According to ML-r²SCAN+rVV10, Ca3In2Cl8 [R-3m] has a shear modulus of 6.0 GPa. According to ML-r2SCAN, HgHfO3 [R-3c] has a shear modulus of 81 GPa. According to ML-PBEsol, Sc5Sn3Se [P6_3/mcm] has a shear modulus of 55 GPa. According to ML-r2SCAN, Sc4GeAuSe2 [P2/m] has a shear modulus of 43.1 GPa.